Machine-learning estimates for real and hypothetical materials (not simulated directly)

Calculations on Zr3Mn3Cu8Si6Ru4 [P1] with ML-DFT (r2SCAN) yield a volume of 14 Å³/atom.